Estimates, from a fitted model

Columns: ML-estimated highest optical mode frequency [cm⁻¹]; ML-estimated enthalpy of formation [eV/atom]; ML-estimated Debye temperature [K]; ML-estimated thermal conductivity [W/(m K)]; ML-estimated compression modulus [gigapascals]
Cr1 Li1 Se2, 311, -1.02, 286, 1.75, 52
GaSb0.4As0.6, 261, -0.32, 305, 12.3, 67
H4 I1 O4 P1, 3304, -1.31, 240, 1.43, 17
Al4 O9 Y2, 875, -3.65, 747, 11.2, 190
Cl1 I1 O1, 706, -0.29, 152, 1.23, 15
C2/c NdH6IO4, 3245, -1.54, 257, 1.23, 32
Ba1 Cd2 S3, 295, -1.34, 233, 1.28, 49
K2 S4 Ti1 Zn1, 458, -1.40, 242, 1.24, 24
Y0.9Dy0.1P, 308, -1.79, 409, 3.67, 90
Ca2 Cl2 Ni1 O2, 611, -2.49, 339, 3.56, 60
La8Al2Ni6Se6O15, 653, -2.54, 324, 2.15, 100
Ga2 O8 Pt2 Sr1, 756, -1.67, 303, 3.11, 90
Bi1 O3 Tb1 (P6_3cm), 620, -2.55, 292, 1.84, 90
C2/m Mg2As1.82P0.18O7, 1081, -2.22, 539, 4.43, 110
lanthanum sulfide iodide, 275, -2.22, 189, 1.03, 37
SmRu0.2Fe0.8AsO0.7F0.3, 487, -1.96, 298, 2.04, 100
Ba2 Cu1 Mo1 O6 (I4/m), 798, -2.43, 354, 2.31, 110
Mg0.7Ni0.3B2, 919, -0.25, 860, 51, 160
Pb0.32Sn0.68Te, 38.4, -0.33, 191, 1.97, 41
Eu2Al4IrSe10, 387, -1.25, 215, 1.03, 46
O4 S1 Zr1, 1156, -2.53, 397, 4.15, 65
Cr2 Ga1 K1 O8, 966, -1.88, 334, 3.04, 32
Mg0.8MoO4Zn0.2, 982, -2.32, 400, 2.21, 78
Cd2 Sn1, 109, -0.01, 176, 37.8, 46
InZn2O2(AsO4), 835, -1.77, 423, 4.59, 130
Ba4 F5 O9 Rb3 Si3, 959, -3.35, 314, 1.16, 57
Ba2Mg3H10, 1382, -0.44, 400, 3.73, 39
GeBrO, 770, -1.26, 185, 2.57, 17
LiVCSe, 941, -0.69, 385, 4.87, 90
Ca3 O16 Ru5 Zn3, 674, -1.80, 447, 3.27, 180
C0.98Ni0.02, 1518, 0.05, 1283, 273, 220
Ca3 Mg1 Nb2 O9, 819, -3.23, 559, 2.33, 140